Calculated results with some random noise added

## β-Ga2O3, Sn on the Ga site beside Be in place of one Ga atom
approximate HSE06 results
+1/0 ionization level above the VBM: 1.05 eV

## diamond, complex of substitutional Sn on the C site and N substituting for C at nearest-neighbour separation
approximate HSE06 results
transition level above valence band (+1/0): 3.39 eV

## θ-Al2O3, Si on Al's site next to a vacancy of O
approximate HSE06 results
transition level above valence band (+1/0): 5.74 eV

## zinc-blende InP (space group F-43m), O on the P site paired with a vacancy on the In site
approximate HSE06 results
remark: O_P–v_In(+4) can rearrange into a lower defect; the host may rearrange around O_P–v_In(+4); O_P–v_In(+2) can rearrange into a lower defect; O_P–v_In can rearrange into a lower defect; the host may rearrange around O_P–v_In(+2); at or just beyond a band edge in HSE06
+4/+2 charge-state transition energy above the VBM: 0.7 eV

## monoclinic HfO2 (space group P21/c), nearest-neighbor pair of a fluorine interstitial and yttrium at a hafnium site
approximate HSE06 results
remark: Y_Hf–F_i(+1) can rearrange into a lower defect; Y_Hf–F_i(+1) is lower with its parts further apart; the host may rearrange around Y_Hf–F_i(+1); a lower state of Y_Hf–F_i(+1) may be missing; Y_Hf–F_i(0) can rearrange into a lower defect; the host may rearrange around Y_Hf–F_i(0); Y_Hf–F_i can rearrange into a lower defect
ε(+1/0) − E_V: 0.35 eV

## alpha-SnO, first-neighbour pair formed by H at an interstitial site and an extra H atom between lattice sites
approximate HSE06 results
transition level above valence band (+2/0): -0.4 eV

## HfZrO4 (space group Pc), V_Zr vacancy, an ordered alloy
approximate HSE06 results
remark: v_Zr(0) can rearrange into a lower defect; the host may rearrange around v_Zr(0); the host may rearrange around v_Zr(-1); v_Zr can rearrange into a lower defect
position of the 0/-1 level above the VBM: 1.51 eV

## monoclinic ZrO2, Cl substituting for O next to an Y atom occupying a Zr site
approximate HSE06 results
transition level for 0/-1 relative to the VBM: 5.09 eV